Estimated by a model fitted to DFT

{"formula": "Co(0001) on ReB2(10−10) (rhenium diboride structure)", "xc": "ML-predicted r2SCAN+rVV10", "remark": "this method has passed no lab check, and failed one on pairs that react", "work of separation [J/m²]": 4.6}
{"formula": "hexagonal HfB2(11-20) on cubic La(111)", "xc": "ML-predicted r2SCAN+rVV10", "work of separation [J/m²]": 3.39}
{"formula": "hexagonal Cr2AlC(0001) on orthorhombic CdP2(010)", "xc": "ML-predicted r2SCAN+rVV10", "remark": "this method failed a lab check: work of separation", "work of separation [J/m²]": 2.84}
{"formula": "cubic TiW(100) [bcc (100)] on tetragonal Ba4As2O(001)", "xc": "ML-predicted r2SCAN+rVV10", "remark": "this method failed a lab check: work of separation", "work of separation [J/m²]": 1.38}